Task: estimate the ML-r²SCAN result for paired Mo-on-Al and Al-on-Mo antisites in NiMo4Al9 (P6_3/mmc, No. 194) (charge: 0).
Answer: antisite pair formation energy (nearby sites) 1.77 eV

Task: estimate the ML-r²SCAN result for Nb and Rh on each other's sites in Nb3Rh (Pm-3n) (charge: 0).
Answer: antisite pair formation energy (nearby sites) 1.09 eV

Task: estimate the ML-r²SCAN result for paired Sr-on-Al and Al-on-Sr antisites in Al6Sr11O3 (I4/mcm, No. 140) (charge: 0).
Answer: antisite pair formation energy (nearby sites) 2.15 eV

Q: What does ML-r2SCAN+rVV10 give for paired Te-on-Ge and Ge-on-Te antisites in TlGe2PTe4 (R3m, No. 160) (charge: 0)?
A: The antisite pair formation energy (nearby sites) is 0.74 eV.

Task: estimate the ML-r²SCAN result for paired Mo-on-Hf and Hf-on-Mo antisites in HfMoN2 (P4/mmm, No. 123) (charge: 0).
Answer: antisite pair formation energy (nearby sites) 0.10 eV

Task: estimate the ML-r²SCAN result for paired Ca-on-Nb and Nb-on-Ca antisites in Nb2Ca4O9 (P2_1/c, No. 14) (charge: 0).
Answer: antisite pair formation energy (nearby sites) 2.10 eV

Task: estimate the ML-r²SCAN result for paired Sb-on-Bi and Bi-on-Sb antisites in BiTc8Sb7 (F-43m, No. 216) (charge: 0).
Answer: antisite pair formation energy (nearby sites) -0.09 eV

Q: What does ML-r2SCAN+U give for paired W-on-V and V-on-W antisites in WVCrO7 (P-1, No. 2) (charge: 0)?
A: The antisite pair formation energy (nearby sites) is 0.92 eV.

Q: What does ML-r²SCAN give for paired Al-on-Ti and Ti-on-Al antisites in AlTi (P4/mmm, No. 123) (charge: 0)?
A: The antisite pair formation energy (nearby sites) is 1.28 eV.

Task: estimate the ML-r²SCAN result for paired Ga-on-Sn and Sn-on-Ga antisites in SnGaYb (P6_3mc, No. 186) (charge: 0).
Answer: antisite pair formation energy (nearby sites) 0.47 eV

Task: estimate the ML-r2SCAN+rVV10 result for paired Y-on-S and S-on-Y antisites in TaYBa2S6 (R-3m, No. 166) (charge: 0).
Answer: antisite pair formation energy (nearby sites) 5.44 eV

Task: estimate the ML-r²SCAN result for paired Sc-on-As and As-on-Sc antisites in Sc2As (P-62m, No. 189) (charge: 0).
Answer: antisite pair formation energy (nearby sites) 3.85 eV

Q: What does ML-r²SCAN give for C and N on each other's sites in C9H9N3O2 (P-1) (charge: 0)?
A: The antisite pair formation energy (nearby sites) is 0.82 eV.

Q: What does ML-r²SCAN give for paired Y-on-Te and Te-on-Y antisites in Y4Te5 (I4/m, No. 87) (charge: 0)?
A: The antisite pair formation energy (nearby sites) is 6.50 eV.

Q: What does ML-r²SCAN give for In and Fe on each other's sites in Nd3In5Fe3Ru10 (R3m) (charge: 0)?
A: The antisite pair formation energy (nearby sites) is 0.16 eV.

Task: estimate the ML-r2SCAN+U result for paired Cr-on-Na and Na-on-Cr antisites in CrNa4O5 (I4, No. 79) (charge: 0).
Answer: antisite pair formation energy (nearby sites) 2.57 eV

Q: What does ML-r²SCAN give for paired I-on-Al and Al-on-I antisites in AlHgIO6 (P-31c, No. 163) (charge: 0)?
A: The antisite pair formation energy (nearby sites) is 3.25 eV.

Q: What does ML-r²SCAN give for paired Sb-on-V and V-on-Sb antisites in V7Sb45 (C2/m, No. 12) (charge: 0)?
A: The antisite pair formation energy (nearby sites) is 2.00 eV.

Task: estimate the ML-r2SCAN+U result for paired Mn-on-Si and Si-on-Mn antisites in MnSiO3 (C2/c, No. 15) (charge: 0).
Answer: antisite pair formation energy (nearby sites) 2.28 eV

Task: estimate the ML-r2SCAN+U result for paired Mg-on-Ta and Ta-on-Mg antisites in TaMgO3 (R32, No. 155) (charge: 0).
Answer: antisite pair formation energy (nearby sites) 1.29 eV

Q: What does ML-r2SCAN+U give for Mg and Ba on each other's sites in BaSrMgO3 (P1) (charge: 0)?
A: The antisite pair formation energy (nearby sites) is 2.59 eV.

Q: What does ML-r2SCAN+rVV10 give for Pt and Rb on each other's sites in CsRbPtTe2 (Imm2) (charge: 0)?
A: The antisite pair formation energy (nearby sites) is 2.55 eV.

Task: estimate the ML-r²SCAN result for As and B on each other's sites in B2AsP (I-42d) (charge: 0).
Answer: antisite pair formation energy (nearby sites) 3.49 eV

Task: estimate the ML-r²SCAN result for B and Ni on each other's sites in Y3Ni4B4C3 (I4/mmm) (charge: 0).
Answer: antisite pair formation energy (nearby sites) 2.59 eV

Task: estimate the ML-r²SCAN result for paired Ca-on-Cd and Cd-on-Ca antisites in CdCa3O4 (I4/mmm, No. 139) (charge: 0).
Answer: antisite pair formation energy (nearby sites) -0.01 eV

Q: What does ML-r²SCAN give for Au and V on each other's sites in VAu (Pmma) (charge: 0)?
A: The antisite pair formation energy (nearby sites) is 1.03 eV.

Task: estimate the ML-r2SCAN+rVV10 result for Ge and Si on each other's sites in Ge2SiS4 (P21/c) (charge: 0).
Answer: antisite pair formation energy (nearby sites) 1.61 eV

Q: What does ML-r²SCAN give for paired Mo-on-Zr and Zr-on-Mo antisites in MoZr2 (C2/m, No. 12) (charge: 0)?
A: The antisite pair formation energy (nearby sites) is 0.90 eV.

Task: estimate the ML-r²SCAN result for W and Bi on each other's sites in WBi (P-6m2) (charge: 0).
Answer: antisite pair formation energy (nearby sites) 3.32 eV

Q: What does ML-r²SCAN give for Ti and O on each other's sites in ZnGa2TiO6 (Imm2) (charge: 0)?
A: The antisite pair formation energy (nearby sites) is 8.20 eV.

Task: estimate the ML-r2SCAN+rVV10 result for paired Pt-on-Ag and Ag-on-Pt antisites in AgPtBa (P-6m2, No. 187) (charge: 0).
Answer: antisite pair formation energy (nearby sites) 0.41 eV

Task: estimate the ML-r²SCAN result for Nd and Se on each other's sites in Nd4N2Se3 (C2/c) (charge: 0).
Answer: antisite pair formation energy (nearby sites) 7.07 eV